# Predictions of a model fitted to DFT

With ML-r2SCAN meta-GGA, we obtain for CaYF5 in P2_1/c (remark: without LO-TO splitting) a top zone-centre optical mode of 497 1/cm.